Machine-learning estimates (not simulated directly)

When orthorhombic Ni₂InSb₃ (space group Imm2) is calculated with ML-r2SCAN+rVV10, the plasma frequency ω_p is 4.4 eV.
We ran ML-r2SCAN on tetragonal MgAgZnAl₂ (space group I4mm) and found that its plasma frequency ω_p is 7.0 eV.